Estimates, from a fitted model

Columns: ML-estimated Vickers hardness H_V [GPa]; ML-estimated atomic volume [Å^3]
Re3B4: 21.8, 9.7
CoV2: 7.3, 12.6
Ta2SiO7: 10.7, 12.8
Zn0.8415Cd0.1485In0.08Se2: 2.34, 24
Ta0.9854Ru0.0146: 1.43, 18.1
YV2: 3.13, 19.2
Pd7Ir: 0.96, 14.6
AgB4: 17.1, 9.0
Pt4B3: 7.8, 11.8
CrMgFeNNi: 6.1, 11.3
Ti0.4Zr0.6N: 19.9, 11.1
K2CoO2: 2.00, 19.4
HfTiSn: 5.2, 19.9
Rh0.978Ru0.026Pt0.006Ni0.0058Co0.0002P: 9.4, 13.8
LaB12: 34.1, 8.5
CeCrGe: 4.56, 21
Tl2Ge(AsS3)2: 0.53, 25
NaAl(CS3)(SH)2: 1.49, 20
NbNiAl: 9.2, 14.6
HfMoTiVZr: 4.25, 18.4
CeReTaNZrC5: 19.6, 11.8
CrTa4Se8: 4.65, 20
WN0.3196Sb0.6204: 7.5, 16.8
TbCo2Ga2: 4.35, 16.2
Y0.9Lu0.1B12: 36.4, 8.1
CrPt5: 1.90, 14.8
Ag2AlMn: 2.08, 16.3
Ca3As2: 2.71, 28
SrNdAgS3: 2.26, 24
CrRuO4: 13.2, 10.1
Mn0.03Fe0.97Pt: 3.31, 13.8
Ti0.42W0.58C: 29.4, 10.2